Calculated results with some random noise added

HfZrO4 in Pc, complex of Al replacing a Zr atom and Sr at a Hf site, an ordered alloy
functional: approximate HSE06
remark: the host may rearrange around Al_Zr–Sr_Hf(-1)
binding energy of the -1 complex: 0.92 eV

4H-SiC, Si replacing a C atom next to an extra, interstitial N atom
functional: approximate HSE06
remark: Si_C–N_i(+3) can rearrange into a lower defect; Si_C–N_i can rearrange into a lower defect; N_i can rearrange into a lower defect
pair binding energy for a Fermi level at the valence band's top: 3.15 eV

Ga2O3, Ar_int^0, β-phase
functional: approximate r2SCAN
migration barrier (along [0 1 0]): 0.02 eV

wurtzite GaN in P63mc, Be_Ga-Be_Ga pair
functional: approximate HSE06
binding energy in the neutral charge state: 0.13 eV

α-quartz SiO2, P on Si's site next to a vacancy of Si
functional: approximate HSE06
remark: P_Si–v_Si(-1) has rearranged away from the named sites; the host may rearrange around P_Si–v_Si(-1); the host may rearrange around v_Si(-2)
complex binding energy for total charge -1: 3.55 eV

monoclinic HfO2 in P21/c, 1NN complex of a single Si atom replacing Hf with F at an interstitial site
functional: approximate HSE06
remark: the host may rearrange around Si_Hf–F_i(0); Si_Hf–F_i can rearrange into a lower defect; the host may rearrange around F_i(0); F_i can rearrange into a lower defect
binding energy for Si_Hf(0) + F_i(0) → Si_Hf–F_i(0): 1.1 eV

monoclinic ZrO2, N_O-Si_Zr complex
functional: approximate HSE06
ε(+3/+2) referenced to the valence band edge: 2.18 eV